Machine-learning estimates, not calculations

At the surrogate HSE06 level, Ta occupying one Hf site next to the B_Hf substitutional defect in monoclinic HfO2 (P21/c) shows a pair binding energy (B_Hf(-1) + Ta_Hf(+1) → B_Hf–Ta_Hf(0)) of 0.55 eV.